Machine-learning estimates, not calculations

Pnma GeSe(100) on R-3m NaHoS2(10-11) by estimated r2SCAN+rVV10 → work of separation 0.41 J/m²
I4/mmm TiAl3(112) on Fm-3m ScB12(110) by estimated r2SCAN+rVV10 → work of separation 3.78 J/m²
Pnma Ru4Si3(001) on Pnma FeB(210) by estimated r2SCAN+rVV10 → work of separation 3.71 J/m²
YPd3(100)/Hf2Ge(211) interface by estimated r2SCAN+rVV10 → work of separation 3.95 J/m²
PrH2(110)/Ni2In3(01-11) interface by estimated r2SCAN+rVV10 → work of separation 1.51 J/m²
Cmcm ScGe(010) on Fd-3m Si(110) by estimated r2SCAN+rVV10 (remark: this method failed a lab check: work of separation) → work of separation 2.04 J/m²
Ca(001)/Ga2O3(0001) (corundum type) interface by estimated r2SCAN+rVV10 (remark: this method failed a lab check: a work of adhesion's change between two substrates) → work of separation 2.65 J/m²
P4/mmm MnPt(101) on P6/mmm SrPd5(0001) by estimated r2SCAN+rVV10 → work of separation 3.73 J/m²
Fm-3m ScB12(110) on Fd-3m LuIr2(110) by estimated r2SCAN+rVV10 → work of separation 5.21 J/m²
Pnma GaO2H(100) on F-43m CdSe(110) by estimated r2SCAN+rVV10 → work of separation 0.56 J/m²
KMnF3(100)/Sr3Sn2O7(100) interface by estimated r2SCAN+rVV10 → work of separation 2.14 J/m²
Ti2GaN(0001)/LaRh2(111) interface by estimated r2SCAN+rVV10 → work of separation 3.19 J/m²
CoAl(110)/SiO2(110) (rutile type) interface by estimated r2SCAN+rVV10 (remark: this method failed a lab check: a work of adhesion's change between two substrates) → work of separation 1.13 J/m²
Pb(001)/Si3N4(0001) (β-silicon nitride type) interface by estimated r2SCAN+rVV10 (remark: this method failed its lab check) → work of separation 0.73 J/m²
Pm-3m FeCo(110) on Cmce CoGe2(111) by estimated r2SCAN+rVV10 → work of separation 3.43 J/m²
Ag2ZnSnS4(001)/ZnAl2Se4(100) interface by estimated r2SCAN+rVV10 → work of separation 0.37 J/m²
Im-3m Cr(111) on P43212 Cu2S(100) by estimated r2SCAN+rVV10 (remark: this method failed a lab check: work of separation) → work of separation 2.47 J/m²
MoP2(111)/Cs(111) interface by estimated r2SCAN+rVV10 → work of separation 0.86 J/m²
Na(100)/Ti5Te4(110) interface by estimated r2SCAN+rVV10 → work of separation 0.56 J/m²
Ti3Ge(110)/ErMg(110) interface by estimated r2SCAN+rVV10 → work of separation 2.47 J/m²
Al(100)/YPt2(100) interface by estimated r2SCAN+rVV10 → work of separation 3.5 J/m²
NdPt2(111)/Ti3Se4(10-10) interface by estimated r2SCAN+rVV10 → work of separation 2.09 J/m²
Ba2ZnSb2(010)/tetragonal GeO2(100) interface by estimated r2SCAN+rVV10 → work of separation 0.76 J/m²
Nb(100)/InP(110) interface by estimated r2SCAN+rVV10 (remark: this method failed a lab check: work of separation) → work of separation 3.4 J/m²
R-3m Y2C(0001) on Pm-3m NbRh3(110) by estimated r2SCAN+rVV10 → work of separation 3.67 J/m²
FeCo(110)/SrPd5(11-21) interface by estimated r2SCAN+rVV10 → work of separation 3.05 J/m²
Nb3Sn(111)/CdF2(111) interface by estimated r2SCAN+rVV10 (remark: this method failed a lab check: work of separation) → work of separation 1.58 J/m²
Ni2Ge(001)/In4Sn3O12(001) interface by estimated r2SCAN+rVV10 (remark: this method failed a lab check: work of separation) → work of separation 1.81 J/m²
Rb2PbCl6(110)/MgSc2S4(110) interface by estimated r2SCAN+rVV10 → work of separation 0.69 J/m²
cubic TaN(100)/Na3OCl(100) interface by estimated r2SCAN+rVV10 (remark: this method failed a lab check: work of separation) → work of separation 2.06 J/m²
Pm-3m ScRh3(111) on P4/mmm TaRu(110) by estimated r2SCAN+rVV10 → work of separation 5.05 J/m²
Au(100)/NdSe(100) interface by estimated r2SCAN+rVV10 → work of separation 1.99 J/m²